Estimates for ideal, clean interfaces

{"formula": "film of cubic LaPd₃ (100) on hexagonal Ru (0001)", "xc": "ML-r2SCAN+rVV10", "work of separation W_sep [J/m²]": 3.66}
{"formula": "film of trigonal Zr₅Te₆ (101̄1) on cubic ErSb (100)", "xc": "ML-r2SCAN+rVV10", "work of separation W_sep [J/m²]": 0.65}
{"formula": "film of hexagonal ScB₂ (101̄1) on tetragonal NbAs (001)", "xc": "ML-r2SCAN+rVV10", "work of separation W_sep [J/m²]": 3.7}
{"formula": "film of cubic YMg (100) on cubic Cu₃TaSe₄ (100)", "xc": "ML-r2SCAN+rVV10", "remark": "this method failed a lab check: work of separation", "work of separation W_sep [J/m²]": 2.06}
{"formula": "film of hexagonal Ru (101̄0) on tetragonal Si₃Ge (110) [diamond structure (100)]", "xc": "ML-r2SCAN+rVV10", "remark": "this method failed a lab check: work of separation", "work of separation W_sep [J/m²]": 4.22}
{"formula": "film of cubic Cu₃Au (100) on antiperovskite Ti₃InN (100)", "xc": "ML-r2SCAN+rVV10", "work of separation W_sep [J/m²]": 3.12}
{"formula": "P41212 TeO2(110) on P-3m1 BaMg2P2(0001)", "xc": "ML-r2SCAN+rVV10", "work of separation W_sep [J/m²]": 1.2}
{"formula": "film of cubic ScPd₃ (100) on cubic BAs (110)", "xc": "ML-r2SCAN+rVV10", "remark": "this method failed a lab check: work of separation", "work of separation W_sep [J/m²]": 2.42}
{"formula": "film of orthorhombic PtSi (101) on rhombohedral Sb₂Te₂Se (0001)", "xc": "ML-r2SCAN+rVV10", "remark": "this method failed a lab check: work of separation", "work of separation W_sep [J/m²]": 0.82}
{"formula": "film of CrB-type NiB (010) on hexagonal WB₂ (101̄2)", "xc": "ML-r2SCAN+rVV10", "work of separation W_sep [J/m²]": 3.6}
{"formula": "Au (001)/B-terminated aluminium diboride-type YB₂ (0001) interface", "xc": "ML-r2SCAN+rVV10", "remark": "this method has passed no lab check, and failed one on pairs that react", "work of separation W_sep [J/m²]": 3.32}
{"formula": "film of CsCl-type TbZn (110) on bcc Li (100)", "xc": "ML-r2SCAN+rVV10", "work of separation W_sep [J/m²]": 1.46}